Estimates from a network trained on simulations for real and hypothetical materials:

Calculations on Nb2Ac2Te6SeO24 (P21/m) with ML-r2SCAN yield an E_form of -1.83 eV/atom.
With ML-r2SCAN, we obtain for ScHf5N4 (Cm) a predicted E_gap of 0.00 eV.
Calculations on non-crystalline Se0.47Te0.27Ge0.26 with an ML model of a learned potential yield a ρ of 4.45 g/cm3.
With ML-HSE06, we obtain for the (010) surface of Rb2Ti(H2P2O7)2·2H2O (P-1) (from the bulk band edges) an ionization energy of 7.68 eV.
Calculations on Rh2VAl (Fm-3m) with ML-r2SCAN, quasi-harmonic to first order yield an average linear CTE at 300 K (r2SCAN) of 8.6 ×10⁻⁶ K⁻¹.
With ML-r2SCAN+U, we obtain for WLaSr2O6 (C2/m) a CBM effective mass of 1.10 mₑ.
With ML-HSE06 + spin-orbit coupling, we obtain for the InxGa1−xSb (x = 0.125)/InxGa1−xSb (x = 0.6875) interface, pseudomorphic on InAs(001) (remark: this method failed a lab check) an Ec(In0.6875Ga0.3125Sb) - Ec(In0.125Ga0.875Sb) of -0.11 eV.
Calculations on non-crystalline silicon scandium oxynitride (Si0.72Sc0.28O1.33N0.353) with ML-r2SCAN (remark: a learned potential made the glass) yield a predicted electronic band gap taking tail states into account of 3.36 eV.
With ML-r2SCAN+rVV10, we obtain for the (100) surface of ReMoP2 (Pmc21) a surface energy of 2.33 J/m².
Calculations on the (110) surface of Be4IrV (F-43m) with ML-PBEsol yield a vacuum work function of 4.78 eV.
With ML-HSE06 on a learned potential's paths, we obtain for migration of the O vacancy in WLa6O12 (R-3) (ion charge: -2, path: the easiest) a migration barrier of 0.89 eV.
Calculations on MgAs6Pb2Se3S15 (P21) with ML-r2SCAN yield a low-frequency dielectric constant of 14.8.